Rough figures, taken from calculations and perturbed at random.

Estimated pair binding energy (Fermi level at the host's own trapped hole's level, positive = bound) for a La–La defect pair (LaZr–LaZr) in HfZrO4 (Pc, an ordered alloy) (remark: La_Zr–La_Zr(+1) has rearranged away from the named sites; the host may rearrange around La_Zr–La_Zr(+1); a lower state of La_Zr–La_Zr(+1) may be missing; the host may rearrange around La_Zr(+2)) (approximate DFT-HSE06): about 0.89 eV.
Within approximate DFT-HSE06, the trap level Et − Ev (+3/+2) for a Si–Si defect pair (SiSc–SiSc) in bixbyite Sc2O3 comes to about 0.5 eV.
Going by approximate DFT-HSE06, the trap depth Ec − Et (0/-1) for a Nb–O defect pair (NbW–OSe) in 2H-WSe2 should be 1.06 eV.
[approximate DFT-r2SCAN] The E_mig for 3D diffusion for B_i migration in GaAs (1- charge state) is 1.45 eV.
Using approximate DFT-r2SCAN, we find that the segregation energy from bulk GaAs for cadmium substituted for gallium or indium at the interface between In0.25Ga0.75As and the GaAs(001) substrate (0.78×10¹⁴ per cm²) is -0.1 eV.
With the approximate r2SCAN+rVV10 with HSE06 band edges functional, the p-type Schottky barrier for the tetragonal ZrS(001)/cubic InSb(110) interface (remark: this method failed a lab check: a barrier's change between two metals on one substrate) works out to 0.29 eV.
For reference, the approximate DFT-HSE06 partitioning energy (bulk Si0.75Ge0.25 minus bulk Si) for substitutional Pb on Ge or Si sites at the Si0.75Ge0.25/Si(001) interface (1.69×10¹⁴ per cm²) (remark: the alloy is an ordered stand-in) is about -0.10 eV.
[approximate r2SCAN (VASP, unrelaxed)] The segregation energy E_seg from the bulk for a-Ti0.33Si0.67/Si interface model 1 with Al_Si in plane 2 (site 3, 4 Si in the first shell) is about -0.8 eV.
Evaluating the lowest site segregation energy ΔE_seg for Tl in Al at 450 K with approximate DFT-r2SCAN gives -1.1 eV.
Going by approximate DFT-r2SCAN, the highest transition state energy for dopant hopping for diffusion of C-site B via C vacancies in diamond-cubic C (1- charge state, unpaired electrons: 2) should be about 1.5 eV.
